Values estimated by a neural network for known or invented materials (not first-principles results)

Calculations on non-crystalline SiMgON (34.7 at.% Si, 2.6 at.% Mg, 43.9 at.% O and 18.8 at.% N) with ML-DFT-r2SCAN (remark: a learned potential made the glass) yield a DC dielectric constant of 5.56.